Machine-learning estimates, not calculations

Calculations on the body-centered cubic W(100)/TiAlN$_{2}$(001) [rock salt (100)] interface with ML-estimated r²SCAN+rVV10 yield a work per unit area to separate the interface into two free surfaces of 3.8 J/m^2.
Calculations on P-4m2 Si3Ge(110) [diamond structure (100)] on Pm-3m KMgH3(100) with ML-estimated r²SCAN+rVV10 yield a work per unit area to separate the interface into two free surfaces of 1.3 J/m^2.